Estimates for ideal, clean interfaces

compound  method  remark  work of separation [J/m²]
tetragonal Ta2Ni(110) grown on α-BiNbO4(010)  ML-estimated r²SCAN+rVV10  this method failed a lab check: work of separation  3.04
pyrite-type CuS2(100) grown on rhombohedral CuAlO2(01-12)  ML-estimated r²SCAN+rVV10  this method failed a lab check: work of separation  0.72
tetragonal Y2BiO2(001) grown on cubic InAs(100)  ML-estimated r²SCAN+rVV10  this method failed a lab check: work of separation  2.14
bcc Mo(111) grown on orthorhombic TlI(001)  ML-estimated r²SCAN+rVV10  this method failed a lab check: work of separation  1.35